Formula & Functional & n-SBH [eV] \\
\hline
Zn(0001) in contact with Ti-terminated PbTiO₃(100) & ML-r2SCAN+rVV10 with HSE06 band edges & 0.76 \\